formula & space group & system & theory & energy of filled surface states above the top of the valence band [eV] \\
\hline
ScAlSe3 & Pnma & (121) surface & ML-DFT (r2SCAN) & 0.287 \\
monoclinic As$_4$Ca$_5$P$_4$(110) slab & C2/m, monoclinic & - & ML-DFT (r2SCAN) & 0.309 \\
BaGa2O(BO3)2 & R32 & (0001) surface & ML-r²SCAN+U & 0.266 \\
CO2 & P-1 & (001) surface & ML-DFT (r2SCAN) & 0.246 \\
orthorhombic O$_6$SbScTi(102) slab & Pbcn, orthorhombic & - & ML-DFT (r2SCAN) & 0.382 \\
orthorhombic hafnium germanate (HfGeO$_4$) & Cmmm, orthorhombic & (010) slab & ML-DFT (r2SCAN) & 0.258 \\
monoclinic K$_3$LaO$_8$P$_2$(001) slab & P2$_1$, monoclinic & - & ML-DFT (r2SCAN) & 0.539 \\
SrGe2O5 & C2/c & (100) surface & ML-DFT (r2SCAN) & 0.270 \\
Na2Ti2O5 & Ima2 & (100) surface & ML-DFT (r2SCAN) & 0.316 \\
monoclinic Ba$_7$Ca$_6$H$_{26}$(010) slab & C2/m, monoclinic & - & ML-DFT (r2SCAN) & 0.149 \\
beta-dipotassium chromate(100) slab & - & - & ML-DFT (r2SCAN) & 0.482 \\
K2Cr3F8 & P-1 & (121) surface & ML-r²SCAN+U+rVV10 & 0.241 \\